Estimates for ideal, clean interfaces

{"compound": "ZnIn2Te4(100) on top of GaSb(100)", "method": "ML-estimated r²SCAN+rVV10", "work of separation [J/m^2]": 1.1}
{"compound": "Mo2N(001) on top of hexagonal Co(0001)", "method": "ML-estimated r²SCAN+rVV10", "work of separation [J/m^2]": 3.6}